Compound, Space group, System, Theory, Remark, Result
"TiNi on Si(001), with segregated B", -, -, ML-r2SCAN with HSE06 band edges, this method failed a lab check, electron barrier 0.4 eV
Ag2SO3 (silver sulfite), "P2_1/c, no. 14", chlorine-on-oxygen substitution, ML-DFT-HSE06, further charges may be stable, transition level above valence band (+1/0) 1.6 eV
Be (beryllium), "P6_3/mmc, no. 194", (0001) slab, ML-r2SCAN+rVV10, -, work function 5.3 eV
lithium fluoride (110) with a ruthenium aluminide (110) overlayer, -, -, ML-r2SCAN+rVV10 with HSE06 band edges, -, electron barrier 5.7 eV
amorphous Si17Sb11Te72, -, -, an ML model of a learned potential, -, density 5.1 g/cm³
InGeSe, R-3m, (0001) surface, an ML model of the study of adsorption in HSE06 (starting from r2SCAN+rVV10's structures), -, adsorption energy of O by HSE06 2.9 eV
CaLa2Zn3Au3, "R-3m, no. 166", (0001) slab, ML-DFT-r2SCAN, -, surface energy 0.8 J/m2
LiSc2Ir3Ag4AuPb2Sn3, I-4m2, -, ML-r2SCAN+rVV10, -, shear modulus 36 GPa
"film of Ba3Ni on amorphous zirconia, with 4.5 interfacial O atoms per nm²", -, -, ML-DFT-r2SCAN, a learned potential made the glass, unrelaxed work of separation 3.0 J/m²
SnC2O4 (tin(II) oxalate), "C2/c, no. 15", -, ML-r2SCAN and r2SCAN+rVV10, -, static dielectric constant 10
Ba2Au3Si, "Imm2, no. 44", -, ML-r2SCAN+rVV10, -, shear modulus 20 GPa
film of tetragonal AlGaAs2(100) [zincblende (110)] on cubic rubidium hexachlorotellurate (110), -, -, ML-r2SCAN+rVV10, this method failed a lab check, work of separation 0.6 J/m²
HfCu4Si2Te8Mo, "I-42m, no. 121", -, ML-r2SCAN+rVV10, -, formation energy -0.2 eV/atom
monolayer ZrSe2 on Cu3Au(111), -, -, ML-r2SCAN+rVV10, -, unrelaxed work of separation 0.9 J/m²
Sr11Ca3SiPd3, "Immm, no. 71", -, ML-DFT-r2SCAN, -, predicted band gap 0.0 eV
"Si1−xGex (x = 0.6875)/Si1−xGex (x = 0.75) heterojunction, pseudomorphic on GaAs(001)", -, -, ML-HSE06 + SOC, this method failed a lab check, electron barrier from the first layer into the second 0.1 eV
Sb(0001) on ZrO2(210) (polar orthorhombic hafnia structure), -, -, ML-r2SCAN+rVV10, this method failed a lab check, work of separation 0.5 J/m²
glassy 57.5La2O3·42.5SiO2, -, -, ML-DFT-r2SCAN, a learned potential made the glass, static dielectric constant 20
Ba5V4O15, P-3m1, -, ML-DFT-r2SCAN, -, hole mass 5 m_e
RhAuBi4, "C2/c, no. 15", -, ML-r2SCAN+rVV10, -, shear modulus 17 GPa
TiMoNi14, "P4/mmm, no. 123", (113) slab, ML-DFT-r2SCAN, -, work function 4.9 eV
glassy 69.6B2O3·21.4TiO2·8.9Sc2O3, -, -, ML-r2SCAN+rVV10, a learned potential made the glass, density 2.3 g/cm³
glassy 47.3TeO2·18.3Al2O3·34.3TiO2, -, -, ML-r2SCAN+rVV10, a learned potential made the glass, formation energy -2.3 eV/atom
Ga6SiGe3SeS4, "P-3, no. 147", -, ML-r2SCAN+rVV10, -, hole mass 0.7 m_e
ScGaGe2, "P2_1/m, no. 11", -, ML-DFT-r2SCAN, -, formation energy -0.4 eV/atom
LaHBr2 homobilayer, -, -, ML-r2SCAN+rVV10, this method failed a lab check, work of separation 0.21 J/m²
"LaxBi1−xScO3 (x = 0.5)/BaxSr1−xTiO3 (x = 0.5) heterojunction, pseudomorphic on Sr0.5Pb0.5Hf0.5Sn0.5O3(001)", -, -, an ML model of a dielectric-dependent hybrid + SOC, this method failed a lab check, electron barrier from the first layer into the second -1.1 eV
silver(100)/MoSi2N4 monolayer junction, -, -, ML-r2SCAN+rVV10 with HSE06 band edges, this method failed a lab check, electron barrier 0.1 eV
Y2TiO5, "Pnma, no. 62", indium interstitial, "an ML model of the study of a defect (r2SCAN, against HSE06's band edges, with one trapped carrier's self-interaction removed)", further charges may be stable, "defect's formation energy in mid-gap, under the growth that favours it 1.9 eV"
Sn3AsTe2, "P-3m1, no. 164", (0001) slab, ML-DFT-r2SCAN, -, work function 4.6 eV
CdCON2H4Br2, "P-1, no. 2", -, ML-GW (G₀W₀@r2SCAN), -, predicted band gap 5.9 eV
Sb2S3 homobilayer, -, -, ML-r2SCAN+rVV10, this method failed a lab check, work of separation 0.29 J/m²